Estimated by a model fitted to DFT

ML-estimated r2SCAN+rVV10 gives the Bi4Se3(0001)/body-centered cubic W(100) interface a work of separation (WoS) of 2.7 J m-2. ML-estimated r2SCAN+rVV10 predicts that the Ta3B2(100)/YPO4(110) interface (remark: this method failed a lab check: work of separation) has a work of separation (WoS) of 1.3 J m-2. ML-estimated r2SCAN+rVV10 predicts that the ScGe(010)/Bi2O2S(110) interface (remark: this method failed a lab check: work of separation) has a work of separation (WoS) of 1.7 J m-2. ML-estimated r2SCAN+rVV10 gives the SrHg(100)/Pb2ZrTiO6(110) [perovskite (100)] interface (remark: this method failed a lab check: work of separation) a work of separation (WoS) of 2.4 J m-2. ML-estimated r2SCAN+rVV10 predicts that the Mo2N(101)/BaAu2P4(001) interface (remark: this method failed a lab check: work of separation) has a work of separation (WoS) of 3.7 J m-2. ML-estimated r2SCAN+rVV10 predicts that I4/mmm TiAl3(001) on Pm-3m KMgF3(100) (remark: this method failed a lab check: work of separation) has a work of separation (WoS) of 0.9 J m-2. ML-estimated r2SCAN+rVV10 gives Pnma PrScO3(100) on F-43m AlP(110) a work of separation (WoS) of 1.9 J m-2. ML-estimated r2SCAN+rVV10 predicts that the NiSb2(010)/AlInN2(100) [wurtzite (11-20)] interface (remark: this method failed a lab check: work of separation) has a work of separation (WoS) of 1.1 J m-2. ML-estimated r2SCAN+rVV10 gives the Pt(111)/HfIr3(100) interface a work of separation (WoS) of 5.6 J m-2. ML-estimated r2SCAN+rVV10 predicts that Im-3m Ta(100) on Immm Na2PtO2(001) (remark: this method failed a lab check: work of separation) has a work of separation (WoS) of 1.5 J m-2. ML-estimated r2SCAN+rVV10 predicts that the Ta5Si3(101)/monoclinic MoTe2(001) interface has a work of separation (WoS) of 1.7 J m-2. ML-estimated r2SCAN+rVV10 predicts that the TiC(100)/InSb(110) interface (remark: this method failed a lab check: work of separation) has a work of separation (WoS) of 0.7 J m-2. ML-estimated r2SCAN+rVV10 predicts that a film of Au(001) on Ti2N(111) (remark: this method has passed no lab check, and failed one on pairs that react) has an interfacial cleavage energy of 2.9 J m-2. ML-estimated r2SCAN+rVV10 predicts that the ThP(100)/Au(111) interface has a work of separation (WoS) of 2 J m-2. ML-estimated r2SCAN+rVV10 gives the Co2AlSi2(01-11)/Cs2Se3(010) interface (remark: this method failed a lab check: work of separation) a work of separation (WoS) of 0.6 J m-2. ML-estimated r2SCAN+rVV10 gives Im-3m Fe(110) on I4/mmm Mn2Au(001) a work of separation (WoS) of 4.1 J m-2. ML-estimated r2SCAN+rVV10 gives the RbTmO2(0001)/Al4C3(0001) interface a work of separation (WoS) of 0.3 J m-2. ML-estimated r2SCAN+rVV10 predicts that the K(110)/CaZnF4(101) interface (remark: this method failed a lab check: work of separation) has a work of separation (WoS) of 0.8 J m-2. ML-estimated r2SCAN+rVV10 predicts that R-3m RbSmO2(10-11) on I-42d CdSiAs2(110) has a work of separation (WoS) of 0.8 J m-2. ML-estimated r2SCAN+rVV10 gives the Mo2N(001)/Ca3PN(100) interface (remark: this method failed a lab check: work of separation) a work of separation (WoS) of 1.5 J m-2. ML-estimated r2SCAN+rVV10 gives P-6m2 MoP(10-10) on I4/mcm CuAl2(101) a work of separation (WoS) of 2.1 J m-2. ML-estimated r2SCAN+rVV10 gives the NdB6(111)/Sc2C(0001) interface a work of separation (WoS) of 2.8 J m-2. ML-estimated r2SCAN+rVV10 predicts that the NbSi2(0001)/TlErS2(0001) interface (remark: this method failed a lab check: work of separation) has a work of separation (WoS) of 0.6 J m-2. ML-estimated r2SCAN+rVV10 predicts that the PrH2(110)/CaNb2O6(100) interface (remark: this method failed a lab check: work of separation) has a work of separation (WoS) of 1.1 J m-2. ML-estimated r2SCAN+rVV10 gives the CoPt(001)/SrPd2(100) interface a work of separation (WoS) of 2.8 J m-2. ML-estimated r2SCAN+rVV10 gives Fm-3m HfC(100) on P6222 NbSi2(10-10) a work of separation (WoS) of 2.6 J m-2. ML-estimated r2SCAN+rVV10 predicts that the Cu(100)/PtS(101) interface (remark: this method failed a lab check: work of separation) has a work of separation (WoS) of 2.2 J m-2. ML-estimated r2SCAN+rVV10 predicts that the MnGa(001)/AgAuF4(100) interface (remark: this method failed a lab check: work of separation) has a work of separation (WoS) of 4 J m-2. ML-estimated r2SCAN+rVV10 gives a film of Pd(111) on ZnGa2O4(001) (remark: this method failed a lab check: a work of adhesion's change between two substrates) an interfacial cleavage energy of 1.4 J m-2. ML-estimated r2SCAN+rVV10 predicts that a film of La(111) on polar orthorhombic hafnia-type ZrO2(100) (remark: this method failed a lab check: a work of adhesion's change between two substrates) has an interfacial cleavage energy of 1.8 J m-2. ML-estimated r2SCAN+rVV10 predicts that Pm-3m TiIr3(111) on R-3m Ba3P2O8(0001) (remark: this method failed a lab check: work of separation) has a work of separation (WoS) of 0.8 J m-2. ML-estimated r2SCAN+rVV10 gives the ScAs(100)/ZnO(11-20) interface (remark: this method failed a lab check: work of separation) a work of separation (WoS) of 2.4 J m-2.